a-Hf0.8Y0.2Se1.9 on top of GaN by ML-r²SCAN with hybrid band edges (remark: a learned potential made the glass; this method failed a lab check) => electron barrier 0.96 eV
NaLaCe2V3Se7 (space group R-3m) by ML-r²SCAN => bulk modulus 58 GPa
Ba5BiI5 (space group C2/m) by ML-HSE => estimated band gap 0.00 eV
a-SiO2/(Bi,Be)Ox/a-HfO2 (Bi:Be = 75:25 in the interlayer) by ML-r²SCAN (remark: a learned potential made the glass; this method failed a lab check; the HfO2 is largely crystalline) => threshold shift -0.615 V
AlF3 (space group R-3c), Si on Al's site by ML-HSE (remark: further charges may be stable) => transition level above valence band (+1/0) 8.10 eV
Mn12Be5O20 (space group Pma2) by ML-r²SCAN+U => mean electron effective mass 5.0 m_e
Pnma Ca2Si(001) on I-42m Zr3GeO8(101) by ML-r²SCAN+rVV10 with HSE06 band edges => valence offset (film less substrate) 4.54 eV
Re3SiAs6 (space group I4/mmm) by ML-r²SCAN+rVV10 (remark: without LO-TO splitting) => highest zone-center phonon frequency 390 cm-1